Surrogate-model predictions for real and hypothetical materials (not calculations)

Crystal	Symmetry	System	Functional	Surface energy σ [J/m2]
AuGeTe3	C2/m	(010) surface	ML-DFT (r2SCAN)	0.2
CaCu3	Immm	(130) surface	ML-r2SCAN+rVV10	1.2